Estimates for ideal, clean interfaces

Formula  Method  Remark  Work of separation [J/m²]
film of CsCl-type TbZn(110) on TaN(11-20) (P-62m)  surrogate r²SCAN+rVV10  -  2.91
film of hexagonal Na3P(0001) on orthorhombic SrCaGe(001)  surrogate r²SCAN+rVV10  -  0.87
film of zinc-blende AlSb(100) on cubic CaS(100)  surrogate r²SCAN+rVV10  -  0.54
film of cubic HfC(100) on chalcopyrite MgGeP2(001)  surrogate r²SCAN+rVV10  this method failed a lab check: work of separation  1.7
film of trigonal Ni2In3(01-11) on tetragonal BaTe2(112)  surrogate r²SCAN+rVV10  this method failed a lab check: work of separation  0.89
I4/m Nb21S8(110) on Fm-3m Pt(110)  surrogate r²SCAN+rVV10  -  6.25
film of pyrite-type CuS2(110) on perovskite NdScO3(100)  surrogate r²SCAN+rVV10  this method failed a lab check: work of separation  1.27
film of hexagonal BaAgSb(0001) on tetragonal SnO2(101)  surrogate r²SCAN+rVV10  -  1.07
film of orthorhombic V6Si5(010) on orthorhombic RuB2(001)  surrogate r²SCAN+rVV10  -  3.86
I-4 Ni3P(110) on Im-3m V(111)  surrogate r²SCAN+rVV10  -  4.4
film of tetragonal K2PtCl4(001) on cubic RbI(110)  surrogate r²SCAN+rVV10  -  0.26
film of cubic SiC2N4(110) on monoclinic MgV2O6(001)  surrogate r²SCAN+rVV10  -  0.34
film of D03 Fe3Al(100) on monoclinic Al2O3(100)  surrogate r²SCAN+rVV10  this method failed a lab check: work of separation  1.45
film of cubic YMg(110) on monoclinic Ni3Sn4(001)  surrogate r²SCAN+rVV10  -  2.45
film of orthorhombic Ti3B4(001) on bcc Mo(100)  surrogate r²SCAN+rVV10  -  6.61
film of cubic HoTl(111) on hexagonal WS2(0001)  surrogate r²SCAN+rVV10  this method failed a lab check: work of separation  1.23
Ce(111)/ε-TaN-type TaN(11−20) interface  surrogate r²SCAN+rVV10  this method has passed no lab check, and failed one on pairs that react  3.2
I4/mmm TiGa3(112) on Cmcm CaAg(010)  surrogate r²SCAN+rVV10  -  1.57
film of tetragonal ZrAl3(001) on bcc Ta(111)  surrogate r²SCAN+rVV10  -  3.67
film of cubic LuMg(110) on rhombohedral RbLaS2(10-14)  surrogate r²SCAN+rVV10  this method failed a lab check: work of separation  0.77
P4/mmm NbIr(101) on Cm ScAl3N4(010) [wurtzite (11-20)]  surrogate r²SCAN+rVV10  this method failed a lab check: work of separation  2.68
film of orthorhombic W2C(010) on cubic HoTl(110)  surrogate r²SCAN+rVV10  -  3.62
film of fcc Pd(100) on tetragonal AgYTe2(100)  surrogate r²SCAN+rVV10  this method failed a lab check: work of separation  2.36
film of tetragonal Bi2O2Se(112) on trigonal SrMg2As2(10-11)  surrogate r²SCAN+rVV10  -  0.85
film of cubic ScAl3(111) on L10 NbIr(101)  surrogate r²SCAN+rVV10  -  4.2
film of tetragonal Ti3Ge(110) on rutile RuO2(100)  surrogate r²SCAN+rVV10  -  4.91
film of hexagonal MoSe2(0001) on hexagonal ScAl3C3(0001)  surrogate r²SCAN+rVV10  -  1.23
film of cubic Si(111) on cubic GaN(100)  surrogate r²SCAN+rVV10  -  4.19
Pb(001) on PdSi(111) (MnP structure)  surrogate r²SCAN+rVV10  this method has passed no lab check, and failed one on pairs that react  1.4
film of CrB-type NiB(010) on fcc Pt(111)  surrogate r²SCAN+rVV10  -  3.51
film of tetragonal Nb5Se4(110) on cubic RbBr(110)  surrogate r²SCAN+rVV10  this method failed a lab check: work of separation  0.33
I4/mcm Mo2B(001) on Pm-3m RuAl(100)  surrogate r²SCAN+rVV10  -  6.28